{"compound": "CdInLiO3", "space_group": "Imm2", "system": "neutral oxygen vacancy defect, O-rich conditions", "method": "ML-r²SCAN", "formation energy E_f [eV]": 3.52}
{"compound": "InPd5Sb2", "space_group": "I4/mmm", "method": "ML-HSE", "estimated bandgap energy [eV]": 0.00}